# Predictions of a model fitted to DFT for materials that may not exist

ML-r2SCAN+rVV10 with HSE06 band edges run on Cmcm ScGe(010) on F-43m InSb(110) (remark: this method failed a lab check) finished: electron barrier height = -0.1 eV
ML-r2SCAN+rVV10 with HSE06 band edges run on orthorhombic Cr3C2(100) contact on orthorhombic InGaN2(010) [wurtzite (10-10)] (remark: this method failed a lab check) finished: electron barrier height = -0.2 eV
ML-r2SCAN+rVV10 with HSE06 band edges run on trigonal Sb2Te(0001) contact on cubic ZnTe(110), lattice match 2 (remark: this method failed a lab check) finished: electron barrier height = 1.2 eV
ML-r2SCAN+rVV10 with HSE06 band edges run on tetragonal Zr2Ni(110) contact on monoclinic HfS3(001) (remark: this method failed a lab check) finished: electron barrier height = 0.0 eV
ML-r2SCAN+rVV10 with HSE06 band edges run on 413 MAX phase AlTi4N3(0001) contact on rhombohedral SrNiF6(11-20) (remark: this method failed a lab check) finished: electron barrier height = 0.6 eV
ML-r2SCAN+rVV10 with HSE06 band edges run on hexagonal Hf(10-11) contact on orthorhombic LaYO3(100) (remark: this method failed a lab check) finished: electron barrier height = 1.7 eV
ML-r2SCAN+rVV10 with HSE06 band edges run on tetragonal TaO2(100) contact on cubic BeS(110), lattice match 2 (remark: this method failed a lab check) finished: electron barrier height = 1.7 eV
ML-r2SCAN+rVV10 with HSE06 band edges run on C49 HfGe2(010) contact on trigonal MgBr2(0001) (remark: this method failed a lab check) finished: electron barrier height = 0.6 eV
ML-r2SCAN+rVV10 with HSE06 band edges run on Fm-3m TaN(100) on Ia-3 Dy2O3(110) (remark: this method failed a lab check; 4f levels left out) finished: electron barrier height = 1.2 eV
ML-r2SCAN+rVV10 with HSE06 band edges run on rhombohedral Zr3O(11-23) contact on tetragonal Rb2HgO2(001) (remark: this method failed a lab check) finished: electron barrier height = 0.9 eV
ML-r2SCAN+rVV10 with HSE06 band edges run on cubic Fe4N(111) contact on cubic KZnF3(100) (remark: this method failed a lab check) finished: electron barrier height = 2.5 eV
ML-r2SCAN+rVV10 with HSE06 band edges run on hexagonal MoP(10-11) contact on hexagonal WS2(0001) (remark: this method failed a lab check) finished: electron barrier height = 0.6 eV
ML-r2SCAN+rVV10 with HSE06 band edges run on body-centered cubic V(110) contact on orthorhombic Si2CN4(100) (remark: this method failed a lab check) finished: electron barrier height = 2.7 eV
ML-r2SCAN+rVV10 with HSE06 band edges run on Fm-3m TiN(100) on Fd-3m Lu2Sn2O7(110) (remark: this method failed a lab check) finished: electron barrier height = 0.8 eV
ML-r2SCAN+rVV10 with HSE06 band edges run on P213 PtAl(100) on P3121 AlAsO4(0001) (remark: this method failed a lab check) finished: electron barrier height = 1.2 eV
ML-r2SCAN+rVV10 with HSE06 band edges run on hexagonal Cr2AlC(0001) contact on TiO2(112) [I41/amd] (remark: this method failed a lab check) finished: electron barrier height = 0.3 eV